Estimates for ideal, clean interfaces

{"compound": "rutile RuO2(100)/cubic Fe4N(110) junction", "method": "ML-r2SCAN+rVV10", "ideal work of separation [J/m^2]": 3.6}
{"compound": "interface between Os(0001) and Si-terminated V3Si(111)", "method": "ML-r2SCAN+rVV10", "remark": "this method has passed no lab check, and failed one on pairs that react", "ideal work of separation [J/m^2]": 4.8}
{"compound": "Fm-3m LaTe(100) on Fm-3m Cu(111)", "method": "ML-r2SCAN+rVV10", "ideal work of separation [J/m^2]": 1.6}
{"compound": "cubic NbO(110)/hexagonal V2AlC(0001) junction", "method": "ML-r2SCAN+rVV10", "ideal work of separation [J/m^2]": 2.3}
{"compound": "C2/m As2Te3(201) on P42/mnm ZnF2(100)", "method": "ML-r2SCAN+rVV10", "ideal work of separation [J/m^2]": 0.3}
{"compound": "marcasite-type CuSe2(010)/cubic RuAl(100) junction", "method": "ML-r2SCAN+rVV10", "ideal work of separation [J/m^2]": 3.8}
{"compound": "Pm-3m TbMg(110) on P63/mmc Ti2GaN(0001)", "method": "ML-r2SCAN+rVV10", "ideal work of separation [J/m^2]": 2.9}
{"compound": "Bi(0001) on Ti-ended Ti3AlC2(0001) (312 MAX structure)", "method": "ML-r2SCAN+rVV10", "remark": "this method has passed no lab check, and failed one on pairs that react", "ideal work of separation [J/m^2]": 2.2}
{"compound": "rhombohedral CsICl2(10-11)/cubic BeSe(110) junction", "method": "ML-r2SCAN+rVV10", "ideal work of separation [J/m^2]": 0.3}
{"compound": "hexagonal NbAu2(10-10)/fcc Ni(110) junction", "method": "ML-r2SCAN+rVV10", "ideal work of separation [J/m^2]": 4.9}
{"compound": "P213 PtAl(110) on Fm-3m HgPo(110)", "method": "ML-r2SCAN+rVV10", "ideal work of separation [J/m^2]": 1.9}
{"compound": "Fm-3m Rh(110) on Pnma Ca3AsN(100)", "method": "ML-r2SCAN+rVV10", "remark": "this method failed a lab check: work of separation", "ideal work of separation [J/m^2]": 2.6}
{"compound": "hexagonal Ti2GaC(0001)/orthorhombic YAlO3(100) junction", "method": "ML-r2SCAN+rVV10", "remark": "this method failed a lab check: work of separation", "ideal work of separation [J/m^2]": 2.7}
{"compound": "cubic Si(110)/c-BN(110) junction", "method": "ML-r2SCAN+rVV10", "ideal work of separation [J/m^2]": 1.1}
{"compound": "bcc V(110)/pyrite-type PtAs2(110) junction", "method": "ML-r2SCAN+rVV10", "remark": "this method failed a lab check: work of separation", "ideal work of separation [J/m^2]": 4}
{"compound": "R3m NiS(02-21) on Fm-3m ThO2(111)", "method": "ML-r2SCAN+rVV10", "remark": "this method failed a lab check: work of separation", "ideal work of separation [J/m^2]": 0.8}
{"compound": "tetragonal MnGa(001)/chalcopyrite CuAlTe2(001) junction", "method": "ML-r2SCAN+rVV10", "remark": "this method failed a lab check: work of separation", "ideal work of separation [J/m^2]": 1.9}
{"compound": "I-42m V3S(101) on P63/m LaBr3(10-10)", "method": "ML-r2SCAN+rVV10", "remark": "this method failed a lab check: work of separation", "ideal work of separation [J/m^2]": 0.7}
{"compound": "cubic Hg3S2Cl2(100)/rhombohedral RbPrSe2(10-14) junction", "method": "ML-r2SCAN+rVV10", "ideal work of separation [J/m^2]": 0.8}
{"compound": "orthorhombic ScGe2(010)/B2 VTc(110) junction", "method": "ML-r2SCAN+rVV10", "ideal work of separation [J/m^2]": 4.1}
{"compound": "tetragonal PdHg(110)/ε-GaSe(0001) junction", "method": "ML-r2SCAN+rVV10", "remark": "this method failed a lab check: work of separation", "ideal work of separation [J/m^2]": 0.4}
{"compound": "Pa-3 PdSb2(110) on P63/mmc VP(10-10)", "method": "ML-r2SCAN+rVV10", "ideal work of separation [J/m^2]": 1.9}
{"compound": "Fd-3m YPt2(111) on Fm-3m Ir(111)", "method": "ML-r2SCAN+rVV10", "ideal work of separation [J/m^2]": 4.3}
{"compound": "monoclinic ZrSe3(001)/rhombohedral GeTe(11-20) junction", "method": "ML-r2SCAN+rVV10", "ideal work of separation [J/m^2]": 0.3}